Surrogate-model predictions for real and hypothetical materials (not first-principles results):

ML-r²SCAN gives MgRh2Bi2 in Pmmn a Pugh ratio (K/G) of 3.0.
ML-r²SCAN predicts that Sr2PtIn3 in Pmm2 has a Pugh ratio (K/G) of 2.1.
ML-r²SCAN gives Li2CuAs in P6_3/mmc a Pugh ratio (K/G) of 1.4.
ML-r²SCAN predicts that silver yttrium molybdate in C2/m has a Pugh ratio (K/G) of 2.7.
ML-r²SCAN gives NdAsSi in P2_13 a Pugh ratio (K/G) of 2.1.
ML-r²SCAN predicts that Ba2YPtO6 in P21/c has a Pugh ratio (K/G) of 2.4.
ML-r²SCAN gives Bi5Ni4In in P4/mmm a Pugh ratio (K/G) of 3.6.
ML-r²SCAN predicts that FeGeZrO5 in P-31m has a Pugh ratio (K/G) of 2.6.